Approximate values from a learned model for known or invented materials (not simulated directly).

According to ML-DFT (r2SCAN), a (2 1 1)-oriented surface of Ti7Cr8YF48 (space group F-43m, no. 216) has a surface energy γ of 0.6 J m⁻².
At the ML-DFT (r2SCAN) level, a (2 2 1)-oriented surface of Be3Fe (space group Pm-3m, no. 221) shows a surface energy γ of 2.8 J m⁻².
At the ML-DFT (r2SCAN) level, a (1 0 0)-oriented surface of FeNb8Si3 (space group P422, no. 89) shows a surface energy γ of 2.6 J m⁻².
According to ML-DFT (r2SCAN), a (4 1 1)-oriented surface of Ir4CaB4 (space group P42/n, no. 86) has a surface energy γ of 1.8 J m⁻².
According to ML-r²SCAN+rVV10, a (0 1 0)-oriented surface of InBiO2 (space group Cmcm, no. 63) has a surface energy γ of 0.6 J m⁻².
According to ML-DFT (PBEsol), a (1 7 -1)-oriented surface of ScYC (space group C2/m, no. 12) has a surface energy γ of 1.2 J m⁻².
At the ML-r²SCAN+rVV10 level, a (0001)-oriented surface of GaInSeS (space group P-3m1, no. 164) shows a surface energy γ of 0.1 J m⁻².
At the ML-r²SCAN+U level, a (2 0 -3)-oriented surface of TiCrSr2O6 (space group C2/m, no. 12) shows a surface energy γ of 1.2 J m⁻².
According to ML-DFT (r2SCAN), the (10-11) surface of Mn2Mo3C5 (space group P63/mmc) has a surface energy γ of 2.9 J m⁻².
At the ML-DFT (r2SCAN) level, the (110) surface of SnCd (space group Pm-3m) shows a surface energy γ of 0.3 J m⁻².
At the ML-DFT (r2SCAN) level, a (1 3 1)-oriented surface of VSc2Te4 (space group C2/m, no. 12) shows a surface energy γ of 0.4 J m⁻².
At the ML-r²SCAN+rVV10 level, the (210) surface of Ca3HgTe4 (space group P-43m) shows a surface energy γ of 0.4 J m⁻².